Machine-learning estimates, not calculations

Within ML-predicted r2SCAN, Fe on Hf moving with a neighbouring V_Hf in the -4 charge state in HfO2 (P21/c) (monoclinic) is found to have a kinetic barrier to long-range diffusion of 2.59 eV.
Within ML-estimated HSE06, substitutional W on the Ga site immediately neighbouring a single H interstitial in wurtzite GaN (remark: shallow levels aren't counted) is found to have a location of ε(+2/+1) above the valence band edge of 1.92 eV.
Within ML-estimated HSE06, the nearest-neighbour configuration of a single Li atom replacing Al and the La_Al substitutional defect in α-Al2O3 is found to have a binding energy (positive if they attract) (between neutral defects) of 1.46 eV.
Within ML-estimated HSE06, the Nb-on-Zr substitution paired with one S atom in place of a host O atom at nearest-neighbour distance in monoclinic ZrO2 (P21/c) is found to have a binding energy with pair and constituents neutral of 0.31 eV.
The +1 state of interstitial S in SiO2 (α-quartz) was studied in estimated HSE06, where its energy barrier for diffusion (excluding formation) equals 0.82 eV.
Within ML-HSE06, Te substituting for Ge beside substitutional La on the Ge sublattice in Ge-I is found to have a neutral complex dissociation energy of 1.61 eV.
As occupying one O site and one P atom in place of a host Y atom side by side in bixbyite Y2O3 was studied in estimated HSE06, where its charge-conserving binding energy for As_O(+3) + P_Y(+2) → As_O–P_Y(+5) equals 0.73 eV.
Within surrogate HSE06, substitutional Te on the Si site with substitutional Pd on the Si site as its nearest neighbour in silicon (remark: shallow levels aren't counted) is found to have a ε(+1/0) above the valence band maximum of 0.69 eV.
Within estimated HSE06, a nearest-neighbor pair of a Te interstitial and a N atom occupying a Te site in cubic ZnTe (remark: shallow levels aren't counted) is found to have a transition level above valence band (+1/0) of 0.53 eV.
Sn_Si–V_Si pair in charge state 0 in 3C-SiC was studied in ML-r2SCAN, where its activation energy for migration equals 5.66 eV.
Mn substituting for Ga immediately neighbouring one Be atom in place of a host Ga atom in monoclinic Ga2O3 was studied in ML-estimated HSE06, where its association energy for Be_Ga(-1) + Mn_Ga(0) → Be_Ga–Mn_Ga(-1) equals 0.13 eV.
Within surrogate r2SCAN, Si in interstitial configuration [0] in InGaZnO4 (ordered crystalline) is found to have a migration barrier of 0.95 eV.
Within ML-estimated HSE06, the 1NN complex of a vacant La site with the La-on-O substitution in rhombohedral LaAlO3 is found to have a defect-pair binding energy for La_O(+5) + v_La(-1) → La_O–v_La(+4) of 4.59 eV.
Within surrogate HSE06, the 1NN complex of F at an interstitial site with C substituting for O in hexagonal GeO2 (remark: shallow levels aren't counted) is found to have a +1/0 thermodynamic level below the CBM of 2.54 eV.
Zn in place of one Hf atom beside La on the Zr site in Hf0.5Zr0.5O2 in hafnia's polar orthorhombic form, with Hf and Zr in alternate (001) planes was studied in ML-predicted HSE06, where its binding energy for La_Zr(+1) + Zn_Hf(+1) → La_Zr–Zn_Hf(+2) equals 1.08 eV.